Machine-learning estimates for known or invented materials (not simulated directly):

With ML-r2SCAN meta-GGA, we obtain for tetragonal Ti2GeAl in P4/mmm, no. 123 a CIE L* of 74.8.